Predictions of a model fitted to DFT for possibly hypothetical materials (not first-principles results).

BaLu2S4 [Pnma] by ML-r2SCAN → hole effective mass 0.90 mₑ
Pb12H16FeN2O8 [P-1] by ML-HSE06 → estimated band gap 1.59 eV
melt-quenched amorphous 73.1SrO·19.4SiO2·7.5Al2O3 by ML-r2SCAN (remark: a learned potential made the glass) → formation energy -3.13 eV atom⁻¹
Al (001)/Ti2N (110) stack by ML-r2SCAN+rVV10 (remark: this method failed a lab check) → W_sep 3.04 J/m2
C11H11NO3 [P-1], O_i center by an ML model of the study of a defect (r2SCAN, against HSE06's band edges, with one trapped carrier's self-interaction removed) (remark: further charges may be stable) → defect formation energy (DFE) with EF at the center of the band gap, under defect-favoring growth conditions 1.64 eV
ordered Ba0.75Sr0.25F [R-3] by ML-r2SCAN (remark: without LO-TO splitting) → highest-frequency Γ mode without LO–TO splitting 257 cm^-1
Mo3N4(11-20) slab [P-3m1] by ML-PBEsol → WF 4.53 eV
In0.4375Ga0.5625As0.625P0.375/AlP0.375As0.625 heterojunction, strained to AlAs0.3125P0.6875 (001) by ML-HSE06 + SOC (remark: this method failed a lab check) → Ec(AlAs0.625P0.375) - Ec(In0.4375Ga0.5625As0.625P0.375) -0.09 eV
Bi2GeSe5 [P21/c] by ML-r2SCAN+rVV10 → elastic shear modulus 13.6 GPa
NiPtS2Br2(0001) slab [P-3m1] by ML-r2SCAN+rVV10 → specific surface energy 0.14 J/m2
GaAs/InAs0.25P0.625Sb0.125 heterojunction, strained to GaAs (001) by ML-HSE06 + SOC (remark: this method failed a lab check) → Ev(GaAs) - Ev(InAs0.25P0.625Sb0.125) -0.26 eV
Lu(SeO3)F [P21/m], H_i center by ML-DD-RSH-CAM (remark: further charges may be stable) → ε(0/+) − Ev 4.17 eV